Rough figures, taken from calculations and perturbed at random

Task: estimate the approximate HSE result for As on Si's site next to P on Si's site in 4H-SiC (P63mc).
Answer: pair binding energy for p-type limit, EF = Ev (> 0 is attractive) -0.28 eV

Task: estimate the approximate HSE result for Ba replacing Hf next to the Cu interstitial in monoclinic hafnium(IV) oxide (remark: the host may rearrange around Ba_Hf(0)).
Answer: pair binding energy for (Ba_Hf–Cu_i) (q = +2) from Ba_Hf (q = 0) + Cu_i (q = +2) (> 0 is attractive) -0.14 eV

Q: What does approximate HSE give for Mg replacing Al next to a La monovacancy in rhombohedral lanthanum aluminium oxide (R-3c)?
A: The transition level ε(4−/3−) measured from the VBM is 1.65 eV.

Task: estimate the approximate HSE result for Ti replacing Ga next to a Ga monovacancy in β-gallium sesquioxide.
Answer: transition level ε(0/1+) measured from the VBM 0.68 eV

Task: estimate the approximate HSE result for C replacing O next to N replacing O in ordered Hf0.5Zr0.5O2 (Pc) (chemically ordered alloy) (remark: the host may rearrange around C_O–N_O(+7); C_O–N_O(+7) may not be converged; the host may rearrange around C_O(+6); C_O(+6) may not be converged; a level of C_O–N_O may be missing).
Answer: pair binding energy for (C_O–N_O) (q = +7) from C_O (q = +6) + N_O (q = +1) (> 0 is attractive) 0.61 eV

Task: estimate the approximate r²SCAN result for interstitial P diffusion in θ-aluminum(III) oxide (C2/m) (net charge +5) (remark: r2SCAN's barrier changed by +0.41 eV from the smaller supercell to the larger, so it may not be converged in the cell's size; In r2SCAN a form with the displaced host atom further from the guest, or the host further rearranged, lies up to 0.6 eV below the lowest compact form).
Answer: ΔEm ([0 1 0] direction) 3.24 eV

Task: estimate the approximate HSE result for B replacing Si next to Zr replacing Si in low quartz (silicon(IV) oxide).
Answer: transition level ε(1−/0) measured from the VBM 1.62 eV

Q: What does approximate HSE give for Ge replacing Al next to Li replacing Al in w-aluminium nitride?
A: The transition level ε(0/1+) measured from the VBM is 0.45 eV.